ML estimates for known or invented materials:

Li2B2S5 (Cmcm); ML-r²SCAN and r²SCAN+rVV10; highest polar LO phonon frequency: 1005 cm⁻¹
CaZnUO5 (C2/c); ML-r²SCAN; highest polar LO phonon frequency: 770 cm⁻¹